# Neural-network predictions for materials that may not exist

According to ML-r2SCAN+rVV10, KPaP2 in R-3m has an E_f of -1.1 eV per atom. At the ML-DFT-HSE06 level, Cu9 Mo4 Ni3 O24 in #148 shows a predicted E_gap of 3.0 eV. At the ML-DFT-HSE06 level, Sn9Si in R3m shows a predicted E_gap of 0.4 eV. According to ML-DFT-r2SCAN, Pt alloyed with H (T = 650 K) has a grain boundary segregation free energy of -0.1 eV. At the ML-DFT-r2SCAN level, the ordered Hf₀.₅Ti₀.₅Pt₂Au (111) surface in #123 shows an E_vac − EF of 4.6 eV. According to ML-DFT-r2SCAN, Sr3SbTe2 in R3m has a resistivity ρ at 300 K of 85 uOhm cm. At the ML-r2SCAN+rVV10 level, Ca2 Rb2 S6 U1 in #12 shows a predicted E_gap of 1.4 eV. According to ML-r2SCAN+rVV10, amorphous aluminum tantalum niobium oxide (Al₀.₇₃Ta₀.₂Nb₀.₀₇O₁.₇₇) (remark: a learned potential made the glass) has a Young's modulus (Y) of 138 GPa. At the ML-DFT-r2SCAN level, Ca1 Ir5 Nb1 Zn2 in #62 shows a bulk modulus of 198 GPa. According to ML-r2SCAN+rVV10, tantalum tetrabromide in #12 (remark: without LO-TO splitting) has a highest phonon wavenumber at q = 0 (without LO–TO splitting) of 266 cm⁻¹. According to ML-DFT-r2SCAN, the (31-1) surface of Mn2Mo2C3 in C2/m has an E_surf of 1.6 J/m2. At the ML-r2SCAN with HSE06's shift level, amorphous Ti48Ge37Co8Sc7 oxide (remark: a learned potential made the glass; this method failed a lab check) shows a predicted Eg (Tauc) of 4.3 eV.